Surrogate-model predictions

* film of Pt5Se4 (001) on SrGa4O7 (001): surrogate r2SCAN+rVV10 (remark: this method failed a lab check: work of separation) work of separation 0.93 J/m²
* film of V3Sb (110) on YGa2 (11-20): surrogate r2SCAN+rVV10 work of separation 3.69 J/m²
* film of Cr2AlC (10-10) on fcc Co (100): surrogate r2SCAN+rVV10 work of separation 2.87 J/m²
* film of Ni2Si (101) on KErTe2 (0001): surrogate r2SCAN+rVV10 (remark: this method failed a lab check: work of separation) work of separation 0.45 J/m²
* film of InTaO4 (010) on ferroelectric orthorhombic HfO2 (100): surrogate r2SCAN+rVV10 work of separation 2.8 J/m²
* film of Sr3Ti2O7 (001) on ZnGa2Se4 (100): surrogate r2SCAN+rVV10 work of separation 0.27 J/m²
* film of cubic ZrO2 (110) on LiAlSi (110): surrogate r2SCAN+rVV10 work of separation 1.41 J/m²
* film of Fe3Al2Si4 (010) on LaSb (100): surrogate r2SCAN+rVV10 work of separation 1.48 J/m²